According to ML-r2SCAN, iron dissolved at low concentration in bcc Mo has a solution energy E_sol (elemental solute reference) of 0.61 eV.
According to ML-r2SCAN, bismuth dissolved at low concentration in fcc Cu has a solution energy E_sol (elemental solute reference) of 1.93 eV.
At the ML-r2SCAN level, hafnium dissolved at low concentration in bcc Cr shows a solution energy E_sol (elemental solute reference) of 1.44 eV.